Estimates, from a fitted model

# ML-estimated band gap [electron volts]; ML-estimated heat conductivity [W m⁻¹ K⁻¹]; ML-estimated Debye characteristic temperature [kelvins]; ML-estimated temperature of fusion [K]; ML-estimated low-frequency dielectric constant
LiCaF3 | 11.51, 3.76, 550, 1200, 11.2
CdTi2(VO5)2 | 2.53, 2.17, 450, 1500, 16.9
CsRbP1.8W0.2Se8 | 2.04, 0.63, 140, 770, 8.9
Rb2Zn3Se4 | 3.04, 1.09, 200, 1300, 9.4
InAg(MoO4)2 | 2.76, 1.69, 300, 1100, 13.6
Na2Cd(SnSe3)2 | 2.12, 0.88, 160, 830, 10.0
Ba3Li3Sc3Be2Se11 | 2.21, 1.17, 260, 1500, 14.7
Sc1.9Fe0.1Ti2O7 | 2.88, 3.41, 640, 2000, 43.3
Cs2Mo3Se3O16 | 3.18, 1.35, 250, 920, 16.0
Ba0.96Sr0.04Te | 3.26, 3.24, 170, 2000, 10.9
Mg3CeP3 | 0.89, 3.18, 390, 1700, 19.8
Mo0.8Se2Ti0.2 | 0.84, 5.9, 260, 1400, 16.8
Sr9Fe3Hg3S14Cl5 | 1.77, 0.87, 240, 1300, 12.1
Ru2C6SO6 (P-1) | 3.19, 4.58, 240, 690, 4.98
Sr3Hf2Ta2N8 | 1.99, 3.19, 410, 2300, 48.4
CsHoZn0.25Cd0.75Te3 | 1.75, 0.66, 140, 1400, 12.0
La0.71Eu0.29O1.4H0.2 | 2.09, 1.96, 330, 1900, 23.9
Ba3CuRuO6 | 0.77, 1.54, 310, 1700, 16.6
NiP4N4O | 2.57, 8.3, 460, 1100, 7.3
RbVHgO4 | 2.92, 1.03, 210, 1000, 10.0
MgSnAs1.97P0.03 | 1.12, 4.43, 270, 1100, 12.1
Na3FeSb0.8Bi0.2Se4 | 1.19, 0.76, 190, 890, 14.4
Mn2PtS4 (Fd-3m) | 0.97, 3.23, 300, 1400, 14.4
La4.4Gd0.6Cu6.33S7O4 | 2.18, 1.24, 310, 1600, 19.6